Surrogate-model predictions

Crystal & Functional & Remark & Result \\
\hline
Pca21 CoAsS(010) on I-4 ZnGa2Se4(100) & ML-r²SCAN+rVV10 & - & ideal work of separation (W$_{sep}$) 0.5 J/m^2 \\
Pm-3m ruthenium aluminide (100)/Pnma Ba$_{3}$GeO(010) junction & ML-r²SCAN+rVV10 & this method failed a lab check: work of separation & ideal work of separation (W$_{sep}$) 1.6 J/m^2 \\
Pm-3m scandium fluoride (110)/P-4m2 Si$_{3}$Ge(110) [diamond structure (100)] junction & ML-r²SCAN+rVV10 & - & ideal work of separation (W$_{sep}$) 0.8 J/m^2 \\
P-3m1 tantalum hemicarbide (0001)/P6/mmm titanium diboride (0001) junction & ML-r²SCAN+rVV10 & - & ideal work of separation (W$_{sep}$) 7.9 J/m^2 \\
Pm-3m SrTiO3(100) on P-4m2 Si3Ge(110) [diamond structure (100)] & ML-r²SCAN+rVV10 & - & ideal work of separation (W$_{sep}$) 1.8 J/m^2 \\
P2$_{1}$3 rhodium silicide (100)/Pm-3m trinickel silicide (100) junction & ML-r²SCAN+rVV10 & - & ideal work of separation (W$_{sep}$) 5 J/m^2 \\
I4/mmm indium(101)/Pm-3m HoMg(100) junction & ML-r²SCAN+rVV10 & - & ideal work of separation (W$_{sep}$) 2.2 J/m^2 \\
Pm-3n Nb$_{3}$Te(110)/Cmcm hafnium disilicide (010) junction & ML-r²SCAN+rVV10 & - & ideal work of separation (W$_{sep}$) 4.7 J/m^2 \\
Im-3m tungsten(100)/Pm-3m ScPd$_{3}$(100) junction & ML-r²SCAN+rVV10 & - & ideal work of separation (W$_{sep}$) 4.4 J/m^2 \\
P-6m2 molybdenum phosphide (10-10)/I4/mcm copper dialuminide (101) junction & ML-r²SCAN+rVV10 & - & ideal work of separation (W$_{sep}$) 2.1 J/m^2 \\
P-3m1 Sb2Te(0001) on Imm2 Cu2SnTe3(010) & ML-r²SCAN+rVV10 & - & ideal work of separation (W$_{sep}$) 0.3 J/m^2 \\
Fm-3m SrS(100) on I-42d CuInTe2(001) & ML-r²SCAN+rVV10 & - & ideal work of separation (W$_{sep}$) 0.4 J/m^2 \\
I4/mmm titanium trialuminide (112)/P6/mmm yttrium diboride (10-11) junction & ML-r²SCAN+rVV10 & - & ideal work of separation (W$_{sep}$) 2.6 J/m^2 \\
P6$_{3}$/mmc AuSn(10-10)/Fm-3m dirhodium phosphide (111) junction & ML-r²SCAN+rVV10 & - & ideal work of separation (W$_{sep}$) 1.9 J/m^2 \\
Pm-3m ScRh$_{3}$(110)/Pnma lanthanum gallate (001) junction & ML-r²SCAN+rVV10 & this method failed a lab check: work of separation & ideal work of separation (W$_{sep}$) 1.9 J/m^2 \\
Fm-3m Rh(100) on R-3m CuGaO2(01-12) & ML-r²SCAN+rVV10 & this method failed a lab check: work of separation & ideal work of separation (W$_{sep}$) 1.9 J/m^2 \\
I4/mcm Zr$_{2}$Ni(211)/R-3m NaHoS$_{2}$(10-14) junction & ML-r²SCAN+rVV10 & this method failed a lab check: work of separation & ideal work of separation (W$_{sep}$) 1.6 J/m^2 \\
R-3m diyttrium carbide (0001)/P6/mmm tantalum diboride (10-11) junction & ML-r²SCAN+rVV10 & - & ideal work of separation (W$_{sep}$) 2.8 J/m^2 \\
I-42d copper aluminum ditelluride (103)/Fm-3m barium fluoride (110) junction & ML-r²SCAN+rVV10 & - & ideal work of separation (W$_{sep}$) 0.4 J/m^2 \\
Im-3m tantalum(110)/I4/m Ti$_{4}$O$_{5}$(100) junction & ML-r²SCAN+rVV10 & - & ideal work of separation (W$_{sep}$) 3.2 J/m^2 \\
Pm-3n niobium-tin(100)/Fm-3m strontium oxide (100) junction & ML-r²SCAN+rVV10 & this method failed a lab check: work of separation & ideal work of separation (W$_{sep}$) 1.6 J/m^2 \\
Fm-3m yttrium dihydride (111)/C2/c niobium pentoxide (001) junction & ML-r²SCAN+rVV10 & this method failed a lab check: work of separation & ideal work of separation (W$_{sep}$) 1.7 J/m^2 \\
lanthanum(001)/B-terminated zirconium diboride (0001) & ML-r²SCAN+rVV10 & this method has passed no lab check, and failed one on pairs that react & separation work 4.5 J/m^2 \\
P6$_{3}$/mmc titanium(10-11)/Cmcm scandium monogermanide (111) junction & ML-r²SCAN+rVV10 & - & ideal work of separation (W$_{sep}$) 3 J/m^2 \\
Fm-3m rubidium hexachlorostannate (110)/Pm-3m Sr$_{3}$BiN(110) junction & ML-r²SCAN+rVV10 & - & ideal work of separation (W$_{sep}$) 1.1 J/m^2 \\
P6/mmm VB2(10-12) on P-3m1 TiSe2(0001) & ML-r²SCAN+rVV10 & - & ideal work of separation (W$_{sep}$) 1.5 J/m^2 \\
Fd-3m HfMo$_{2}$(110)/Fm-3m gold(100) junction & ML-r²SCAN+rVV10 & - & ideal work of separation (W$_{sep}$) 4.2 J/m^2 \\
Pm-3m LaMg(100)/Pm-3m strontium titanate (110) junction & ML-r²SCAN+rVV10 & this method failed a lab check: work of separation & ideal work of separation (W$_{sep}$) 1.7 J/m^2 \\
I4/mmm TiAl3(112) on Pm-3n Nb3Sn(110) & ML-r²SCAN+rVV10 & - & ideal work of separation (W$_{sep}$) 4.1 J/m^2 \\
beryllium(0001)/cobalt monosilicide (110) & ML-r²SCAN+rVV10 & this method has passed no lab check, and failed one on pairs that react & separation work 2.5 J/m^2 \\
R-3m molybdenum diboride (10-14)/P2$_{1}$ ditellurium pentoxide (100) junction & ML-r²SCAN+rVV10 & this method failed a lab check: work of separation & ideal work of separation (W$_{sep}$) 2.7 J/m^2 \\
P-43m copper tantalum telluride (110)/I-42d zinc tin arsenide (110) junction & ML-r²SCAN+rVV10 & - & ideal work of separation (W$_{sep}$) 0.7 J/m^2 \\